Learned estimates of DFT results for materials that may not exist (not calculations).

Fm$\bar{3}$m Ag(111)/Pm$\bar{3}$m KTaO$_{3}$(110) interface, fit 2 | ML-r²SCAN+rVV10 with HSE06 band edges (remark: this method failed a lab check) | electron injection barrier -0.17 eV
Fm$\bar{3}$m Al(100)/P4$_{2}$/mnm MgSb$_{2}$O$_{6}$(001) interface, fit 2 | ML-r²SCAN+rVV10 with HSE06 band edges (remark: this method failed a lab check) | electron injection barrier -0.01 eV
Fm$\bar{3}$m Ir$_{2}$P(110)/P$\bar{4}$m2 InGaSb$_{2}$(100) [zincblende (110)] interface | ML-r²SCAN+rVV10 with HSE06 band edges (remark: this method failed a lab check) | electron injection barrier -0.08 eV
P42/mnm MoO2(100) on P-4m2 AlGaAs2(100) [zincblende (110)] | ML-r²SCAN+rVV10 with HSE06 band edges (remark: this method failed a lab check) | electron injection barrier 1.31 eV
P6$_{3}$/mmc Tl(10$\bar{1}$0)/C2/c Ta$_{2}$O$_{5}$(110) interface | ML-r²SCAN+rVV10 with HSE06 band edges (remark: this method failed a lab check) | electron injection barrier 1.31 eV
P$\bar{3}$m1 PtSe$_{2}$(0001)/Pmmm KAuO$_{2}$(011) interface | ML-r²SCAN+rVV10 with HSE06 band edges (remark: this method failed a lab check) | electron injection barrier 1.38 eV
Cmcm Nb2B3(010) on Pnma LaYO3(100) | ML-r²SCAN+rVV10 with HSE06 band edges (remark: this method failed a lab check) | electron injection barrier 2.10 eV
P6$_{3}$/mmc Mg(0001)/Fm$\bar{3}$m BaO(100) interface, fit 2 | ML-r²SCAN+rVV10 with HSE06 band edges (remark: this method failed a lab check) | electron injection barrier 0.49 eV
P4$_{2}$/mnm CoGa$_{3}$(001)/Pmna PdP$_{2}$O$_{6}$(010) interface, fit 2 | ML-r²SCAN+rVV10 with HSE06 band edges (remark: this method failed a lab check) | electron injection barrier 2.12 eV
P6/mmm TiB$_{2}$(0001)/P2$_{1}$/m PbTi$_{3}$O$_{7}$(001) interface | ML-r²SCAN+rVV10 with HSE06 band edges (remark: this method failed a lab check) | electron injection barrier 0.54 eV
Pnma ZrGe(001) on P31c Si3N4(10-10) | ML-r²SCAN+rVV10 with HSE06 band edges (remark: this method failed a lab check) | electron injection barrier 3.83 eV
P4/nmm ZrSiSe(001)/R$\bar{3}$m CaCN$_{2}$(01$\bar{1}$2) interface | ML-r²SCAN+rVV10 with HSE06 band edges (remark: this method failed a lab check) | electron injection barrier 3.73 eV
Pm-3m ScPd3(110) on P21/c NdS2(100) | ML-r²SCAN+rVV10 with HSE06 band edges (remark: this method failed a lab check; 4f levels left out) | electron injection barrier -0.24 eV
I4$_{1}$md TaP(103)/Amm2 KNbO$_{3}$(010) interface | ML-r²SCAN+rVV10 with HSE06 band edges (remark: this method failed a lab check) | electron injection barrier -0.18 eV
TbTe (100) contact on LiCoO₂ (10-14) | ML-r²SCAN+rVV10 with HSE06 band edges (remark: this method failed a lab check; 4f levels left out) | electron injection barrier 1.38 eV
P4/mmm PdHg(101)/Pnma CaSnO$_{3}$(100) interface | ML-r²SCAN+rVV10 with HSE06 band edges (remark: this method failed a lab check) | electron injection barrier 0.98 eV